intermetallic MnAu5Cu6 in Immm; ML-DFT-r2SCAN; formation energy per atom -0.1 eV per atom
cubic titanium nitride (100)/trigonal SrMg2Bi2(0001); ML-r²SCAN+rVV10 with HSE06 band edges (remark: this method failed a lab check); barrier height ΦBn 0.4 eV
intermetallic BaCuAl3 in Fm-3m; ML-DFT-r2SCAN; modulus of rigidity 40 GPa
In2Ga3SbO10 in C2/c; ML-DFT-r2SCAN; optical dielectric constant 3.8